Properties predicted by machine learning for known or invented materials

AlGaN (Al content 56.25%)/InGaN (In content 12.5%) heterojunction on a (0001) AlN substrate / ML-HSE06 with spin–orbit coupling (remark: this method failed a lab check) / conduction band step from Al$_{0.5625}$Ga$_{0.4375}$N to In$_{0.125}$Ga$_{0.875}$N -1.10 eV
In0.5625Ga0.4375As/AlP0.6875As0.3125 on InP(001) / ML-HSE06 with spin–orbit coupling (remark: this method failed a lab check) / conduction band step from In$_{0.5625}$Ga$_{0.4375}$As to AlP$_{0.6875}$As$_{0.3125}$ 0.35 eV